## β-AlGaO3/β-Al0.75In0.5Ga0.75O3 on β-Al0.25In0.25Ga1.5O3(010)
an ML model of a dielectric-dependent hybrid + SOC results
remark: this method failed a lab check
hole barrier from the first layer into the second: -0.02 eV

## BaNiRuAs₂ (I4̄m2, no. 119)
ML-r2SCAN results
energy of formation: -0.76 eV/atom

## Cd2SeS (P-4m2)
ML-r2SCAN results
mean electron mass: 0.128 m_e

## Cmcm Zr3AlN(001) on Pnnm InS(100)
ML-r2SCAN+rVV10 with HSE06 band edges results
remark: this method failed a lab check
electron barrier: 0.21 eV

## Ni₄Ag₂Ga (R3̄m, no. 166)
ML-r2SCAN results
estimated band gap: 0.00 eV

## WOF₆ (Cm, no. 8), neutral F vacancy (V_{F}), F-rich conditions
ML-r2SCAN results
defect formation energy: 2.46 eV

## In0.25Ga0.75Sb/InAs on InP(001)
ML-HSE06 + SOC results
remark: this method failed a lab check
electron barrier from the first layer into the second: -0.88 eV

## tribarium diarsenide (P3̄m1, no. 164)
ML-r2SCAN+rVV10 results
mean electron mass: 0.44 m_e

## Tl₃LuInGaF₁₈ (P2₁2₁2, no. 18)
ML-r2SCAN+rVV10 results
shear modulus: 31.8 GPa

## Ba3Zn3In3Pd5PtRh (P-6)
ML-r2SCAN results
bulk modulus: 71 GPa

## film of Zn₂V₂O₇(021) (C2/m) on Sr₂NI(0001) (R3̄m)
ML-r2SCAN+rVV10 results
remark: this method failed a lab check
work of separation: 0.39 J/m²

## AgErS₂ (R3̄m, no. 166)
ML-r2SCAN results
shear modulus: 16.2 GPa

## discandium trisulfide (P1̄, no. 2)
ML-r2SCAN+rVV10 results
remark: without LO-TO splitting
top optical phonon: 371 cm-1

## film of MgSe(100) (Fm3̄m) on VB₂(101̄2) (P6/mmm)
ML-r2SCAN+rVV10 results
remark: this method failed a lab check
work of separation: 1.74 J/m²

## Zr₂Sc₁₀TiAg₈Mo₆ (P6̄, no. 174), (112̄0)-oriented surface
ML-r2SCAN results
work function: 3.62 eV

## TlInW2O8 (P-3m1), (0001) surface
ML-r2SCAN results
ionization energy: 7.41 eV

## Li2CePbSe2S2 (P-1)
ML-r2SCAN results
mean lattice thermal conductivity with one isotope of each element at 300 K by the Boltzmann equation in r2SCAN: 1.57 W/(m K)

## Er₂Al₃N₅ (Pmn2₁, no. 31), (010)-oriented surface
ML-r2SCAN results
remark: 4f levels left out
ionization energy: 3.81 eV

## amorphous SiO2/HfO2 with an oxide layer of 50% P and 50% Zr
ML-r2SCAN results
remark: a learned potential made the glass; this method failed a lab check; the HfO2 is largely crystalline
threshold shift: -0.293 V

## RaCu₂O₄ (I4₁/a, no. 88), (110)-oriented surface, from the bulk band edges
ML-r2SCAN results
ionization energy: 5.09 eV

## amorphous Te₀.₅Se₀.₂₈Ga₀.₂₂
an ML model of a learned potential results
density: 5.16 g/cm³

## BaI₂(001) (Pnma) grown on BaPdS₂(010) (Cmcm), lattice match 2
ML-r2SCAN+rVV10 with HSE06 band edges results
valence offset (film less substrate): -0.85 eV

## Ru (P63/mmc), dilute As solute
ML-r2SCAN results
heat of solution from its element: 0.75 eV

## α-stannous telluride, Sn/Te site exchange, charge: 0
ML-r2SCAN+rVV10 results
energy to exchange two nearby atoms: 1.60 eV

## NaRaAs (P6₃/mmc, no. 194)
ML-HSE06 results
estimated band gap: 1.24 eV

## Cr₂HgBi₂MoO₁₀ (R3m, no. 160)
ML-HSE06 results
estimated band gap: 2.63 eV

## stack with a mixed oxide of tellurium (75%) and sodium (25%) between amorphous SiO₂ and amorphous HfO₂
ML-r2SCAN results
remark: a learned potential made the glass; this method failed a lab check; the HfO2 is largely crystalline
threshold shift: -1.099 V

## Ca₅Al₂As₆ (Pbam, no. 55), As vacancy (V_{As})
ML-DD-RSH-CAM results
remark: further charges may be stable
transition level above valence band (+1/0): 0.56 eV

## amorphous C82H14Nb4 at 2.085 g/cm³
ML-r2SCAN+rVV10 results
remark: a learned potential made the glass
formation energy: 0.39 eV/atom

## BaSrH₂F₆ (C2/c, no. 15)
ML-r2SCAN results
electronic permittivity by r2SCAN: 2.08

## Zr11Sc2Ga2Si2C8 (R3m)
ML-r2SCAN results
shear modulus: 107 GPa

## amorphous Co₀.₇₉B₀.₁₃Si₀.₀₈
ML-r2SCAN results
remark: a learned potential made the glass; the modulus is about 15% above a fully relaxed glass's
Young's modulus: 170 GPa